Mg$_2$Pd$_3$ZnSb$_4$ (P$\bar{4}$m2) by ML-r²SCAN+rVV10 → ω$_p$ 3.99 eV
a-TaZrHfTiO$_x$ (Ta:Zr:Hf:Ti = 43:24:20:13) by ML-r²SCAN+rVV10 (remark: a learned potential made the glass) → Young's modulus 114 GPa
a-SnNbO$_x$ (Sn:Nb = 63:37) by ML-r²SCAN+rVV10 (remark: a learned potential made the glass) → mass density (ρ) 5.74 g cm⁻³
V(110) on a CaMoO$_4$(001) substrate by ML-r²SCAN+rVV10 with HSE06 band edges → n-type SBH 0.57 eV
hexagonal ZnS(10$\bar{1}$0) [4H polytype] with a hexagonal Ta$_2$AlC(0001) overlayer, lattice match 3 by ML-r²SCAN+rVV10 with HSE06 band edges (remark: this method failed a lab check) → n-type SBH 1.15 eV
Mo(110) on Li2CO3(001) (zabuyelite structure) by ML-r²SCAN+rVV10 with HSE06 band edges → n-type SBH 3.33 eV
Y3Cu4Ge4 (Immm) by ML-r2SCAN → bulk modulus B$_0$ 107 GPa
In0.625Ga0.375Sb/In0.375Al0.625As0.375Sb0.625 on In0.25Al0.75Sb(001) by ML-HSE06 with spin–orbit coupling (remark: this method failed a lab check) → electron barrier from the first layer into the second layer 0.36 eV